# A fitted model's guesses for real and hypothetical materials (not first-principles results)

ML-r2SCAN with HSE06's shift gives amorphous Ge29As36S22Se13 (remark: a learned potential made the glass; this method failed a lab check) a predicted Tauc-plot optical bandgap of 1.07 eV. ML-r²SCAN gives monoclinic Ca5TeO8 in P21/c an effective mass of electrons of 0.62 m_0. ML-r2SCAN+rVV10 predicts that TaON(111) covered by LaOF(001) (remark: this method failed a lab check) has an interfacial work of separation of 2.01 J m-2. ML-r2SCAN with HSE06 band edges gives N substituting for Se in orthorhombic Sc2SeS2 in Immm (remark: further charges may be stable) an E(0/-) - E_VBM of 0.26 eV. ML-r2SCAN+rVV10 gives Mg3RhBi3 in P-3m1 a Drude plasma energy ħΩ_p of 4.15 eV. ML-r2SCAN+rVV10 gives orthorhombic SiAs in Cmc21 (T = 300 K) a κ_L (isotopically pure) of 27.9 W/(m K). ML-r2SCAN+rVV10 with HSE06 band edges predicts that the NbAs2(20-1)/BaCl2(101) interface (remark: this method failed a lab check) has an electron Schottky barrier of 2.93 eV. ML-DD-RSH-CAM with spin-orbit coupling predicts that tetragonal ordered Ga0.5In0.5Sb in P-4m2 has a predicted bandgap energy of 0.29 eV.